Estimated by a model fitted to DFT

According to surrogate r²SCAN+rVV10, a cubic DyH2(111)/rhombohedral La4Ti3O12(0001) junction (remark: this method failed a lab check: work of separation) has an interfacial work of separation of 1.1 J m⁻².
According to surrogate r²SCAN+rVV10, a cubic ScS(100)/cubic TiRe(111) junction has an interfacial work of separation of 2.84 J m⁻².
According to surrogate r²SCAN+rVV10, a monoclinic Pt3Si(10-1)/rhombohedral MnTiO3(01-12) junction (remark: this method failed a lab check: work of separation) has an interfacial work of separation of 1.54 J m⁻².
According to surrogate r²SCAN+rVV10, a cubic V(110)/rhombohedral TlErS2(0001) junction (remark: this method failed a lab check: work of separation) has an interfacial work of separation of 0.95 J m⁻².